yeah Ti₃Si₀.₁Ge₀.₉C₂ has an ML-estimated Young's modulus of 321 GPa
yeah Gd₃Y₃Al₂O₁₂ has an ML-estimated thermal conductivity of 1.54 W/(m K)